Surrogate-model predictions

Q: What does surrogate r²SCAN+rVV10 give for Pm-3m PaIr3(110) on P4/nmm LaCuOSe(102) (remark: this method failed a lab check: work of separation)?
A: The work of separation is 2.12 J/m².

Q: What does surrogate r²SCAN+rVV10 give for Fd-3m MgRh2O4(110) on F-43m ZnTe(110)?
A: The work of separation is 1.52 J/m².

Q: What does surrogate r²SCAN+rVV10 give for a film of CuPd (110) on NiGe (011) (remark: this method has passed no lab check, and failed one on pairs that react)?
A: The work of separation is 3.06 J/m².

Q: What does surrogate r²SCAN+rVV10 give for the Co₂Al₉ (001) (P2₁/c)/NbN (100) (Fm3̄m) interface?
A: The work of separation is 2.17 J/m².

Task: estimate the surrogate r²SCAN+rVV10 result for the LaCuO₂ (011̄2) (R3̄m)/Pb₂ZrTiO₆ (110) (I4mm) [perovskite (100)] interface.
Answer: work of separation 1.67 J/m²

Task: estimate the surrogate r²SCAN+rVV10 result for the ThRh₃ (111) (Pm3̄m)/Cu (110) (Fm3̄m) interface.
Answer: work of separation 3.45 J/m²

Task: estimate the surrogate r²SCAN+rVV10 result for the NbO (110) (Pm3̄m)/AgLaOS (001) (P4/nmm) interface (remark: this method failed a lab check: work of separation).
Answer: work of separation 2.01 J/m²

Task: estimate the surrogate r²SCAN+rVV10 result for the Co₂MnGe (100) (Fm3̄m)/ZnCr₂O₄ (100) (Fd3̄m) interface (remark: this method failed a lab check: work of separation).
Answer: work of separation 2.8 J/m²

Task: estimate the surrogate r²SCAN+rVV10 result for Pa-3 PdSb2(100) on Fm-3m CaO(100) (remark: this method failed a lab check: work of separation).
Answer: work of separation 0.54 J/m²

Q: What does surrogate r²SCAN+rVV10 give for I41md NbAs(001) on I4/mcm Fe2B(101)?
A: The work of separation is 4.67 J/m².

Q: What does surrogate r²SCAN+rVV10 give for P63/mmc NiAs(10-10) on P63mc Ru7B3(0001)?
A: The work of separation is 3.3 J/m².

Task: estimate the surrogate r²SCAN+rVV10 result for the SnSe₂ (0001) (P3̄m1)/GaAs (111)A (F4̄3m) interface.
Answer: work of separation 0.82 J/m²

Q: What does surrogate r²SCAN+rVV10 give for I-42m Ag2ZnSnS4(001) on P21/m HfSe3(001)?
A: The work of separation is 0.37 J/m².

Q: What does surrogate r²SCAN+rVV10 give for Fd-3m Bi2Ir2O7(111) on P-3m1 Er2O2Se(0001) (remark: this method failed a lab check: work of separation)?
A: The work of separation is 2.2 J/m².

Q: What does surrogate r²SCAN+rVV10 give for the Pd₃Te₂ (021) (Cmcm)/Ge (111) (Fd3̄m) interface (remark: this method failed a lab check: work of separation)?
A: The work of separation is 1.94 J/m².

Q: What does surrogate r²SCAN+rVV10 give for a film of Ir (111) on YPO₄ (100) (remark: this method failed a lab check: a work of adhesion's change between two substrates)?
A: The work of separation is 0.84 J/m².